Crystal	Symmetry	System	Theory	Remark	Result
LaZn2Al5	Immm	-	ML-DFT (r2SCAN)	-	shear modulus 39.2 GPa
Ta(110) on MgO(110) (rock salt structure)	-	-	ML-r2SCAN+rVV10	this method failed a lab check	work of separation 2.43 J/m²
trigonal CaMg<sub>3</sub>Te<sub>4</sub> (calcium magnesium telluride)	P-3m1, trigonal	magnesium-on-tellurium antisite defect (Mg<sub>Te</sub>)	ML-DD-RSH-CAM	further charges may be stable	transition level above valence band (0/-1) 2.46 eV
orthorhombic intermetallic Y<sub>12</sub>Ag<sub>5</sub>Zn	Immm, orthorhombic	-	ML-DFT (r2SCAN)	-	bulk modulus 55 GPa
a-Si<sub>0.6</sub>Al<sub>0.31</sub>Ti<sub>0.05</sub>Mg<sub>0.04</sub>O<sub>1.099</sub>N<sub>0.471</sub>	-	-	ML-DFT (r2SCAN)	a learned potential made the glass	estimated gap with tail states 2.39 eV
tetragonal Mg<sub>4</sub>InSi<sub>4</sub> (magnesium indium silicide)	I4/m, tetragonal	-	ML-DFT (r2SCAN)	-	formation energy 0.06 eV/atom
CsK2Fe3Ir3O18	R-3m	-	ML-r2SCAN+U	-	formation energy -1.08 eV/atom
orthorhombic Sc<sub>4</sub>As<sub>3</sub>S	Cmmm, orthorhombic	(010) face	ML-RPBE	-	adsorption energy of O by RPBE 0.08 eV